Surrogate-model predictions for possibly hypothetical materials (not calculations).

ML-r²SCAN+rVV10 run on RbS3 (P21/c) finished: estimated least direct gap slope with log volume = 0.85 eV
ML-r²SCAN+rVV10 run on Rb2Ag2HfTe4 (P-1) finished: estimated least direct gap slope with log volume = 1.62 eV